| Crystal | Space group | System | Theory | Remark | Acceptor ionization energy (0/−1) [eV] |
|---|---|---|---|---|---|
| Hf3TeSe5 | P-43m | Hf vacancy | ML-r²SCAN with HSE06 band edges | further charges may be stable | 0.38 |